Machine-learning estimates for known or invented materials.

When the cubic LaN(100)/tetragonal BiOF(001) heterointerface is calculated with ML-r2SCAN+rVV10 with HSE06 band edges, the VBM of LaN relative to BiOF is 3.46 eV.
We ran ML-r2SCAN+rVV10 with HSE06 band edges on Pmc21 AlInN2(010) [wurtzite (10-10)] on Cmce LaOS(201) and found that its VBM of AlInN2 relative to LaOS is -1.02 eV.
When the B1 LiF(100)/trigonal SrZn2As2(10-11) heterointerface is calculated with ML-r2SCAN+rVV10 with HSE06 band edges, the VBM of LiF relative to SrZn2As2 is -6.37 eV.
When the orthorhombic CaNb2O4(100)/columbite-type MgNb2O6(100) heterointerface is calculated with ML-r2SCAN+rVV10 with HSE06 band edges, the VBM of CaNb2O4 relative to MgNb2O6 is 4.48 eV.